Crystal & Space group & Case & Functional & Remark & Result \\
\hline
Ga2Ti2O7 & I4/m & - & ML-HSEsol & - & ε(0) 33.2 \\
Sr8MgIn2 & Immm & - & ML-r2SCAN & - & bare plasma frequency ω$_{pl}$ 1.70 eV \\
Ca4Al10InGa & P4/mmm & - & ML-r2SCAN & - & bare plasma frequency ω$_{pl}$ 4.86 eV \\
C16H14N2S3 & P-1 & S vacancy, in the growth that favours it most & ML-r2SCAN with HSE06 band edges & further charges may be stable & formation energy with the Fermi level at midgap 0.24 eV \\